Predictions of a model fitted to DFT:

When tetragonal Ta6Re2Ge6Mo10Ru9 (P4/nmm) is calculated with ML-r²SCAN, the spin polarisation at the Fermi level is 9 %.

When tetragonal Al2GaZnSr (I4mm) is calculated with ML-r²SCAN, the 44 component of the elastic stiffness tensor in Voigt notation is 60 GPa.